These calculated values have been blurred a little, so none is exact

When a H interstitial defect adjacent to substitutional Be on the Ga site in wurtzite gallium nitride is calculated with approximate HSE06, the binding energy (positive if they attract) (between neutral defects) is 4.57 eV.
When substitutional Ca on the Ga site adjacent to substitutional C on the O site in monoclinic gallium oxide is calculated with approximate HSE06 (remark: the host may rearrange around C_O–Ca_Ga(+1); the host may rearrange around C_O(+2)), the binding energy (positive if they attract) (C_O(+2) + Ca_Ga(-1) → C_O–Ca_Ga(+1)) is 1.36 eV.
We ran approximate HSE06 on a vacancy on the N sublattice adjacent to substitutional B on the Al site in wurtzite aluminum nitride (remark: B_Al–v_N can rearrange into a lower defect) and found that its binding energy (positive if they attract) (B_Al(0) + v_N(0) → B_Al–v_N(0)) is 0.23 eV.
We ran approximate HSE06 on substitutional B on the C site adjacent to substitutional B on the C site in 3C-silicon carbide (space group F-43m, #216) and found that its binding energy (positive if they attract) (B_C(0) + B_C(0) → B_C–B_C(0)) is 1.22 eV.
When substitutional Ti on the Al site adjacent to substitutional F on the O site in sapphire (alumina) is calculated with approximate HSE06, the binding energy (positive if they attract) (F_O(+1) + Ti_Al(0) → F_O–Ti_Al(+1)) is -0.23 eV.
When a H interstitial defect adjacent to substitutional Sr on the La site in hexagonal lanthanum oxide is calculated with approximate HSE06, the binding energy (positive if they attract) (Fermi level at the conduction band's bottom) is -0.13 eV.
We ran approximate HSE06 on substitutional Y on the Hf site adjacent to substitutional C on the O site in HfO2 (hafnium oxide) (space group Pca2_1, #29) and found that its binding energy (positive if they attract) (C_O(+2) + Y_Hf(-1) → C_O–Y_Hf(+1)) is 0.46 eV.
We ran approximate HSE06 on interstitial C next to interstitial N in diamond cubic Si (space group Fd-3m) and found that its binding energy (positive if they attract) (between neutral defects) is 3.78 eV.